Machine-learning estimates, not calculations

Formula, Theory, Remark, W_sep [J/m²]
film of MgAg(100) [Pm-3m] on GaSe(0001) [P6₃/mmc], ML-predicted r²SCAN+rVV10, this method failed a lab check: work of separation, 0.53
film of Zr(10-10) [P6₃/mmc] on NbAs(001) [I4₁md], ML-predicted r²SCAN+rVV10, -, 4.32
film of Ba₃In₂O₆(001) [I4/mmm] on PrOI(001) [P4/nmm], ML-predicted r²SCAN+rVV10, -, 0.27
film of Nb₃Ge(100) [Pm-3n] on PdCu₃(100) [Pm-3m], ML-predicted r²SCAN+rVV10, -, 3.92
film of Ti₂N(111) [P4₂/mnm] on ThTe(110) [Pm-3m], ML-predicted r²SCAN+rVV10, -, 2.41
Pt(111) on YTaO4(−111) (M′-fergusonite structure), ML-predicted r²SCAN+rVV10, this method failed a lab check: a work of adhesion's change between two substrates, 1.07
film of Nb₂C(201) [Pnma] on W(110) [Im-3m], ML-predicted r²SCAN+rVV10, -, 4.6
film of V₃Ge(110) [Pm-3n] on AgCuS(010) [Cmcm], ML-predicted r²SCAN+rVV10, this method failed a lab check: work of separation, 3.65
I4/mmm WSi2(001) on P63/mmc Ti(10-10), ML-predicted r²SCAN+rVV10, -, 4.76
film of Ti₃InN(111) [Pm-3m] on Mo(111) [Im-3m], ML-predicted r²SCAN+rVV10, -, 3.97
P4/mmm BaNb7O9(001) on R-3m RbLuSe2(0001), ML-predicted r²SCAN+rVV10, this method failed a lab check: work of separation, 0.35
film of Hf₅Si₃(0001) [P6₃/mcm] on TlInS₂(0001) [P6₃/mmc], ML-predicted r²SCAN+rVV10, this method failed a lab check: work of separation, 1.68
I41/amd TiO2(101) on Ama2 Sr2SnS4(010), ML-predicted r²SCAN+rVV10, -, 0.66
film of BaAg₅(10-10) [P6/mmm] on K₃As(10-11) [P6₃/mmc], ML-predicted r²SCAN+rVV10, this method failed a lab check: work of separation, 0.65
film of V₃Ge(110) [Pm-3n] on NbN(100) [Fm-3m], ML-predicted r²SCAN+rVV10, -, 4.27
Pna21 LiB3O5(100) on Pnma GdAlO3(100), ML-predicted r²SCAN+rVV10, -, 2.16
film of ZrGe(001) [Pnma] on FeCo(110) [Pm-3m], ML-predicted r²SCAN+rVV10, -, 3.13
film of ErMg(100) [Pm-3m] on KGa₃(112) [I-4m2], ML-predicted r²SCAN+rVV10, this method failed a lab check: work of separation, 2.15
film of CoPt(001) [P4/mmm] on Mg(0001) [P6₃/mmc], ML-predicted r²SCAN+rVV10, -, 3.49
film of TiRu(111) [Pm-3m] on MgH₂(100) [P4₂/mnm], ML-predicted r²SCAN+rVV10, this method failed a lab check: work of separation, 2.52
Fm-3m Pt(110) on Pnnm CrB4(001), ML-predicted r²SCAN+rVV10, -, 4.36
Fd-3m YIr2(111) on Pm-3m TiIr3(111), ML-predicted r²SCAN+rVV10, -, 4.53
film of Nb₃Si₂(111) [P4/mbm] on CuSe₂(010) [Pnnm], ML-predicted r²SCAN+rVV10, -, 3.19
film of Pd₃Te₂(010) [Cmcm] on YSi₂(103) [I4₁/amd], ML-predicted r²SCAN+rVV10, -, 2.23
film of Os(10-11) [P6₃/mmc] on WB₂(0001) [P6₃/mmc], ML-predicted r²SCAN+rVV10, -, 7.09
film of TaIr₃(111) [Pm-3m] on BaPd(010) [Cmcm], ML-predicted r²SCAN+rVV10, -, 2.11
film of TaO₂(110) [P4₂/mnm] on NbSb₂(10-1) [C2/m], ML-predicted r²SCAN+rVV10, -, 0.93
film of NiSb(10-10) [P6₃/mmc] on Rh₂P(111) [Fm-3m], ML-predicted r²SCAN+rVV10, -, 1.75
film of TaN(100) [Fm-3m] on PbBrF(001) [P4/nmm], ML-predicted r²SCAN+rVV10, this method failed a lab check: work of separation, 0.64
film of YIr₂(100) [Fd-3m] on Re(10-10) [P6₃/mmc], ML-predicted r²SCAN+rVV10, -, 4.31
I4/mmm VNi3(001) on Fd-3m ZrMo2(110), ML-predicted r²SCAN+rVV10, -, 4.71
film of InP(100) [F-43m] on GeTe(100) [Fm-3m], ML-predicted r²SCAN+rVV10, -, 1.14